SmBiO3(2-12) slab (P-1), from the bulk band edges
functional: ML-DFT (r2SCAN)
remark: 4f levels left out
ionization energy: 5.33 eV

Ge-La-O-N glass (cation ratio Ge:La = 81:19, N/(N+O) = 0.22)
functional: ML-DFT (r2SCAN)
remark: a learned potential made the glass
formation energy: -2.00 eV/atom